ML-HSE06 predicts that O8Se2SrTl2 (R3m) has an electronic contribution to the dielectric constant of 3.19.

ML-r²SCAN and HSE06 gives B2Ba2CuO6 (C2/m) an electronic contribution to the dielectric constant of 3.18.

ML-r2SCAN predicts that Cs2Sc(HPaO3)2F (P-3m1) has an electronic contribution to the dielectric constant of 3.71.

ML-HSE06 predicts that AcAlBa4O10Sr3 (P-62c) has an electronic contribution to the dielectric constant of 3.48.

ML-r²SCAN+U and HSE06 gives NS4Y (I4_122) an electronic contribution to the dielectric constant of 4.85.

ML-r2SCAN predicts that AgAsS (Pnma) has an ε∞ (r2SCAN) of 10.9.

ML-HSE06 predicts that Cu3FeO3 (Pca2_1) has an electronic contribution to the dielectric constant of 6.01.

ML-HSE06 predicts that Ac2O7W2 (I4_1/a) has an electronic contribution to the dielectric constant of 5.92.

ML-r2SCAN predicts that FeCr2SeS3 (Cm) has an ε∞ (r2SCAN) of 11.0.

ML-r2SCAN gives K3N11P8SrTh (P2_1/m) an electronic contribution to the dielectric constant of 4.35.

ML-r2SCAN predicts that O6Pd2Zr (P-31m) has an electronic contribution to the dielectric constant of 8.5.

ML-HSE06 gives F43Li7O3Pt7Sc7 (P-1) an electronic contribution to the dielectric constant of 2.95.